ML-r²SCAN+rVV10 with HSE06 band edges predicts that Ga(010) on BeAl2O4(101) (olivine structure) has an electron barrier of 4.2 eV.

ML-r²SCAN+rVV10 with HSE06 band edges predicts that Mo(110) on a 4H-structured SiC(11−20) substrate has an electron barrier of 1.4 eV.

ML-r²SCAN+rVV10 with HSE06 band edges predicts that Pb(001) on a Sr-terminated SrHfO<sub>3</sub>(010) substrate has an electron barrier of 2.8 eV.

ML-r²SCAN+rVV10 with HSE06 band edges gives Ru(0001) on a Ca-terminated CaTiO<sub>3</sub>(010) substrate an electron barrier of 1.1 eV.

ML-r²SCAN+rVV10 with HSE06 band edges gives TiN(001) on a Sc<sub>2</sub>O<sub>3</sub>(110) substrate an electron barrier of 1.5 eV.

ML-r²SCAN+rVV10 with HSE06 band edges predicts that Ti(0001) on a LaInO<sub>3</sub>(100) substrate has an electron barrier of 0.6 eV.

ML-r²SCAN+rVV10 with HSE06 band edges predicts that CuZn(110) on a Bi<sub>2</sub>O<sub>3</sub>(−101) substrate has an electron barrier of 1.5 eV.

ML-r²SCAN+rVV10 with HSE06 band edges gives Ru(0001) on a CaMoO<sub>4</sub>(112) substrate an electron barrier of 0.8 eV.

ML-r²SCAN+rVV10 with HSE06 band edges predicts that Cd(0001) on an InTaO<sub>4</sub>(010) substrate has an electron barrier of 1.8 eV.

ML-r²SCAN+rVV10 with HSE06 band edges predicts that Tl(0001) on a BeO(11−20) substrate has an electron barrier of 4.4 eV.

ML-r²SCAN+rVV10 with HSE06 band edges predicts that Cd(0001) on a ThO<sub>2</sub>(111) substrate has an electron barrier of 2.4 eV.

ML-r²SCAN+rVV10 with HSE06 band edges gives Al(001) on a CaWO<sub>4</sub>(112) substrate an electron barrier of 0.8 eV.

ML-r²SCAN+rVV10 with HSE06 band edges predicts that NiAl(110) on an YVO<sub>4</sub>(110) substrate has an electron barrier of 0.3 eV.

ML-r²SCAN+rVV10 with HSE06 band edges gives In(101) on a Cu<sub>2</sub>O(111) substrate an electron barrier of 0.9 eV.

ML-r²SCAN+rVV10 with HSE06 band edges predicts that Bi(0001) on a SrO-terminated SrTiO<sub>3</sub>(001) substrate has an electron barrier of 2.1 eV.

ML-r²SCAN+rVV10 with HSE06 band edges gives Cu(111) on Zr-ended CaZrO3(010) (orthorhombic perovskite structure) an electron barrier of 2.3 eV.

ML-r²SCAN+rVV10 with HSE06 band edges predicts that Ir(001) on a Nb<sub>2</sub>O<sub>5</sub>(111) substrate has an electron barrier of 0.9 eV.

ML-r²SCAN+rVV10 with HSE06 band edges gives Cd(0001) on an Y<sub>2</sub>Si<sub>2</sub>O<sub>7</sub>(110) substrate an electron barrier of 2.4 eV.

ML-r²SCAN+rVV10 with HSE06 band edges predicts that Mg(0001) on an AlF<sub>3</sub>(11−20) substrate has an electron barrier of 1.8 eV.

ML-r²SCAN+rVV10 with HSE06 band edges gives Pt<sub>3</sub>Sn(111) on an YTaO<sub>4</sub>(−111) substrate an electron barrier of 2.3 eV.

ML-r²SCAN+rVV10 with HSE06 band edges gives Pt3Sn(111) on NaF(110) (rock salt structure) an electron barrier of 3.9 eV.

ML-r²SCAN+rVV10 with HSE06 band edges predicts that Pd(111) on a 4H-structured SiC(10−10) substrate has an electron barrier of 1.9 eV.

ML-r²SCAN+rVV10 with HSE06 band edges gives Sn(100) on a MgO(001) substrate an electron barrier of 3.9 eV.

ML-r²SCAN+rVV10 with HSE06 band edges predicts that Ni(001) on a CuAlO<sub>2</sub>(01−12) substrate has an electron barrier of 1.9 eV.

ML-r²SCAN+rVV10 with HSE06 band edges predicts that W(110) on a NaTaO<sub>3</sub>(001) substrate has an electron barrier of 0.2 eV.

ML-r²SCAN+rVV10 with HSE06 band edges predicts that CoAl(110) on a Nb<sub>2</sub>O<sub>5</sub>(100) substrate has an electron barrier of 0.5 eV.

ML-r²SCAN+rVV10 with HSE06 band edges gives Tl(0001) on TiO2-ended SrTiO3(001) (cubic perovskite structure) an electron barrier of 0.2 eV.

ML-r²SCAN+rVV10 with HSE06 band edges gives Ru(0001) on CaTiO3(001) (orthorhombic perovskite structure) an electron barrier of 0.3 eV.

ML-r²SCAN+rVV10 with HSE06 band edges predicts that Tl(0001) on an YF<sub>3</sub>(010) substrate has an electron barrier of 3.1 eV.

ML-r²SCAN+rVV10 with HSE06 band edges predicts that W(110) on a Sr-terminated SrHfO<sub>3</sub>(101) substrate has an electron barrier of 1.6 eV.

ML-r²SCAN+rVV10 with HSE06 band edges gives Bi(0001) on In2O3(11−20) (corundum structure) an electron barrier of -0.4 eV.

ML-r²SCAN+rVV10 with HSE06 band edges predicts that La(001) on CuAlO2(01−12) (delafossite structure) has an electron barrier of 1.2 eV.